{"formula": "junction between PbSnxTi1−xO3 (x = 0.5) and CaHfO3 on SrTiO3(001)", "xc": "an ML model of a dielectric-dependent hybrid + SOC", "remark": "this method failed a lab check", "barrier height for electrons going from PbSn0.5Ti0.5O3 to CaHfO3 [eV]": 2.53}
{"formula": "Fd-3m Ca2Ta2O7(110) on Pm-3n Mo3Ge(110)", "xc": "ML-r2SCAN+rVV10", "remark": "this method failed a lab check", "separation work [J m-2]": 1.91}
{"formula": "Mg3Cr2O9", "sg": "Cmcm", "xc": "ML-r2SCAN+U and HSE06", "total (electronic + ionic) dielectric constant": 6.6}
{"formula": "amorphous As37Si11Se52", "xc": "ML-HSE06", "remark": "a learned potential made the glass", "predicted E_gap (excl. tail states) [eV]": 2.33}
{"formula": "Ga3PTe3", "sg": "Pc", "case": "Te vacancy", "xc": "ML-HSE06", "remark": "further charges may be stable", "(-1/0) level relative to the valence band maximum [eV]": 0.67}
{"formula": "junction between β-Al0.25In0.25Ga1.5O3 and β-(AlxGa1−x)2O3 (x = 0.625) on β-Ga2O3(−201)", "xc": "an ML model of a dielectric-dependent hybrid + SOC", "remark": "this method failed a lab check", "barrier height for holes going from β-Al0.25In0.25Ga1.5O3 to β-Al1.25Ga0.75O3 [eV]": 0.40}
{"formula": "Co4Ga3Br", "sg": "P4/mmm", "xc": "ML-r2SCAN", "shear modulus [GPa]": 35.9}
{"formula": "CaZr6Sb8P15", "sg": "R-3m", "xc": "ML-r2SCAN+rVV10", "predicted E_gap [eV]": 0.00}